Surrogate-model predictions (not first-principles results).

We ran ML-r²SCAN+rVV10 shifted to the HSE06 gap on C₇H₁₅NO₅ [P2₁] and found that its n(0) is 1.578.

We ran ML-r²SCAN shifted to the HSE06 gap on SrZrTe₄Se₃ [Cc] and found that its n(0) is 3.42.

When Ba2Mg5Si8O22(OH)2 [C2/m] is calculated with ML-r²SCAN shifted to the HSE06 gap, the n(0) is 1.62.

We ran ML-r²SCAN+rVV10 shifted to the HSE06 gap on Au2In2Se3S [C2] and found that its n(0) is 2.80.

When Ca₂YNpO₆ [P2₁/c] is calculated with ML-r²SCAN shifted to the HSE06 gap, the n(0) is 1.94.

When AlGaF₆ [Cmme] is calculated with ML-r²SCAN shifted to the HSE06 gap, the n(0) is 1.394.

When LaYFe₂O₆ [P2₁/c] is calculated with ML-r²SCAN+U shifted to the HSE06 gap, the n(0) is 2.21.

When BaSr₂CaCr₂O₈ [Pnma] is calculated with ML-r²SCAN+U shifted to the HSE06 gap, the n(0) is 2.05.

When BaBiO(AsO₄) [P-1] is calculated with ML-r²SCAN shifted to the HSE06 gap, the n(0) is 1.89.

When S₃₂H₃₀Si₂ [P-1] is calculated with ML-r²SCAN+rVV10 shifted to the HSE06 gap, the n(0) is 1.93.

We ran ML-r²SCAN+rVV10 shifted to the HSE06 gap on Na₃Hf₃CuTe₅Se₃ [P-1] and found that its n(0) is 3.00.

We ran ML-r²SCAN shifted to the HSE06 gap on Ba₂ThSi₈O₂₀ [I422] and found that its n(0) is 1.594.

When Tl₃IBr₂ [P-3m1] is calculated with ML-r²SCAN+rVV10 shifted to the HSE06 gap, the n(0) is 2.28.

When GdGa₁₈B₅N₂₄ [P1] is calculated with ML-r²SCAN shifted to the HSE06 gap, the n(0) is 2.23.

We ran ML-r²SCAN shifted to the HSE06 gap on Cs₄Rb₂Na₃As₃O₁₂ [Pc] and found that its n(0) is 1.63.

We ran ML-r²SCAN+U shifted to the HSE06 gap on SrFeBP₂O₉ [P-1] and found that its n(0) is 1.74.